# Neural-network predictions for possibly hypothetical materials (not first-principles results)

Within ML-r²SCAN with HSE06's shift, Y0.57B0.23Al0.1Ti0.1O1.206N0.23 glass (remark: a learned potential made the glass; this method failed a lab check) is found to have an estimated Tauc-plot optical bandgap of 4.0 eV. Within ML-HSE06, interstitial Tl in KTlO2 [P63/mmc] (remark: further charges may be stable) is found to have a (0/+1) CTL above the VBM of 2.1 eV. Ga2 O7 Sn2 [Pm-3] was studied in ML-HSE06, where its electronic contribution to the dielectric constant equals 4.0. Within ML-r²SCAN with HSE06's shift, Nb27Ge35As13Sb25 glass (remark: a learned potential made the glass; this method failed a lab check) is found to have an estimated Tauc-plot optical bandgap of 1.4 eV. Within ML-HSE06, ordered Mg0.5Zn0.5S [P21212] is found to have an estimated band gap of 3.9 eV. Si49Se51 glass was studied in ML-HSE06 (remark: a learned potential made the glass), where its estimated band gap excluding tail states equals 2.4 eV. Within ML-r2SCAN, crystalline VAlC2 on amorphous Al2O3 (remark: a learned potential made the glass) is found to have an unrelaxed W_ad of 2.4 J/m². the In0.5625Al0.25Ga0.1875As/MgSSe (Se content 81.25%) heterojunction on a (001) InP substrate was studied in ML-HSE06+SOC (remark: this method failed a lab check), where its E_v(In0.5625Al0.25Ga0.1875As) - E_v(MgS0.1875Se0.8125) equals 1.8 eV.